Every entry in this file is a machine-learned estimate of what the listed functional would return, not a calculated or measured result. Some random noise has been added.

The value we adopt for the ML-predicted HSE pairing energy (positive if bound) for neutral defects of Fe on Hf's site next to Ni on Hf's site in HfSiO4 (I41/amd) is 1.1 eV.
For the (Pd_i + H_i) complex in zincblende GaSb, the binding energy (positive if they attract) (between neutral defects) at the ML-predicted HSE level of theory is 0.98 eV.
Property: interfacial work of separation (both surfaces relaxed, impurity retained by the one that binds it more strongly); system: an interface holding 1.1e15 atoms/cm² of hydrogen between Mo (110) and TaN-terminated Ta<sub>2</sub>N (10-11) (remark: this method has passed no lab check, and failed one on pairs that react); ML-predicted r2SCAN+rVV10 value: 2.6 J m-2.
For the ruthenium interstitial at the junction of HfN and Ge (110) (remark: an idealized interface), we find the ML-predicted r²SCAN interface segregation energy to be -2.94 eV.
The segregation energy (best interface site versus semiconductor bulk, negative values favour pile-up) for an interstitial copper atom where Sc<sub>0.9</sub>Si<sub>0.1</sub>O<sub>1.55</sub> meets Ge (100) (remark: an idealized interface; a learned potential made the glass), according to ML-predicted r²SCAN, is -1.3 eV.
The binding energy E_b (neutral pair from neutral constituents, energy released on pairing) that ML-predicted HSE assigns to the Fe-vacancy pair (Fe_i–V_Sb) in Ga1 Sb1 is 2.79 eV.
Going by ML-predicted r2SCAN+rVV10, the relaxed adhesion energy (work per area to split the interface, minimized over which surface keeps the impurity) for the interface between NiAl (110) and Mo<sub>2</sub>C (111) containing an amount of hydrogen equivalent to 0.28 ML (remark: this method has passed no lab check, and failed one on pairs that react) should be about 2.5 J m-2.
For interstitial oxygen at the Al<sub>0.6</sub>Hf<sub>0.4</sub>O<sub>1.7</sub>/SiGe (100) interface (remark: an idealized interface; a learned potential made the glass), the interfacial dopant segregation energy expected from ML-predicted r²SCAN is 0.2 eV.
Next is the Sn (100)/MoO<sub>2</sub> (-101) stack with nitrogen impurities at 4.6e14 cm⁻² between the layers (remark: not checked against measurements), where ML-predicted r²SCAN puts the relaxed work of adhesion at about 0.0 J m-2.
Note on a complex of As at the Ge position and O at an interstitial site in zinc-blende SiGe (F4̄3m, No. 216, an ordered alloy): E_bind for neutral pair from neutral constituents (positive if bound) with ML-predicted HSE is about 0.40 eV.
The relaxed adhesion energy (work per area to split the interface, minimized over which surface keeps the impurity) that ML-predicted r²SCAN assigns to Ir (111) deposited over 10.9 atoms of fluorine per square nanometre on LaPO<sub>4</sub> (001) (remark: not checked against measurements) is about 1.1 J m-2.
Next is a monovacancy with two P and two In substituted in its first shell in diamond-cubic Ge, where ML-predicted HSE puts the total complex binding energy (summed formation energies of the neutral constituents minus that of the neutral cluster) at 4.8 eV.
For a complex of a missing Si atom and substitutional Ba on the Ge site (V_Si–Ba_Ge) in zinc-blende SiGe (F-43m, chemically ordered alloy), we find the ML-predicted HSE E_bind for neutral pair from neutral constituents (> 0 is attractive) to be about 3.0 eV.
Modelling a vacancy of Ti next to Cr on Ti's site in anatase TiO2 (I41/amd) with ML-predicted HSE, one finds that the binding energy (positive if they attract) (between neutral defects) is 2.0 eV.
Property: binding energy (positive if they attract) (between neutral defects); system: a pair made of a substitutional Se atom and an interstitial vanadium atom in germanium; ML-predicted HSE value: 1.68 eV.
Our ML-predicted HSE estimate of the overall binding energy for a monovacancy with two In and one Zn substituted in its first shell in diamond-cubic Ge (remark: all defects neutral) is 3.2 eV.
Going by ML-predicted HSE, the interstitial trapping energy for a vacancy with four N on neighbouring lattice sites in diamond cubic Si after capturing interstitial cobalt (remark: all defects neutral) should be 0.9 eV.
